Estimated by a model fitted to DFT

A nearest-neighbor pair of yttrium substituting for gallium and phosphorus substituting for nitrogen in wurtzite GaN was studied in ML-estimated HSE06, where its binding energy for E_F pinned at the conduction band's bottom equals -0.44 eV.